BiHgSe (P21/c) / ML-r²SCAN / atomic volume 31.4 A^3/atom
Rb8Ba7I22 (C2/c) / ML-r²SCAN / atomic volume 51.3 A^3/atom
Ni6IrZn (P4/mmm) / ML-r²SCAN / atomic volume 11.4 A^3/atom
Mn4GeO2 (C2/m) / ML-r²SCAN / atomic volume 13.4 A^3/atom
Dy2TiO5 (Pnma) / ML-r2SCAN+U / atomic volume 13.3 A^3/atom
Pb2Bi2O7 (R-3m) / ML-r²SCAN / atomic volume 14.9 A^3/atom
GdZnF5 (C2/c) / ML-PBE0 / atomic volume 15.2 A^3/atom
scandium oxide hydroxide (Pnma) / ML-r2SCAN+rVV10 / atomic volume 9.65 A^3/atom